Output of a DFT surrogate for real and hypothetical materials (not simulated directly)

| Crystal | Functional | Unrelaxed work of separation [J/m²] |
|---|---|---|
| monolayer BiOCl on TiN(110) | ML-r2SCAN+rVV10 | 1.48 |
| 1L Bi$_2$Te$_3$ contacted by Zn(0001) | ML-r2SCAN+rVV10 | 0.45 |
| 1L WSSe (S side down) contacted by Sn(101) | ML-r2SCAN+rVV10 | 0.36 |
| 1L ZrS$_2$ contacted by Ir(110) | ML-r2SCAN+rVV10 | 2.36 |
| 1L Bi$_2$Te$_3$ contacted by Ag(100) | ML-r2SCAN+rVV10 | 0.82 |
| 1L Bi$_2$Se$_3$ contacted by Sb(01$\bar{1}$2) | ML-r2SCAN+rVV10 | 0.34 |
| monolayer GaSe on Ta2Se | ML-r2SCAN+rVV10 | 0.28 |
| 1L SnO contacted by Ti$_3$C$_2$Cl$_2$ | ML-r2SCAN+rVV10 | 0.19 |
| monolayer GaS on Pt(110) | ML-r2SCAN+rVV10 | 1.27 |
| 1L MoSe$_2$ contacted by TiSe$_2$ | ML-r2SCAN+rVV10 | 0.28 |
| monolayer BiOI on Ni(100) | ML-r2SCAN+rVV10 | 0.87 |
| 1L MoTe$_2$ contacted by PdBi$_2$ | ML-r2SCAN+rVV10 | 0.35 |
| 1L SnS contacted by NiTe$_2$ | ML-r2SCAN+rVV10 | 0.40 |
| monolayer BiOI on graphite | ML-r2SCAN+rVV10 | 0.26 |
| 1L WSSe (S side down) contacted by Cu$_3$Au(111) | ML-r2SCAN+rVV10 | 0.72 |
| 1L GaS contacted by HfSiS | ML-r2SCAN+rVV10 | 0.25 |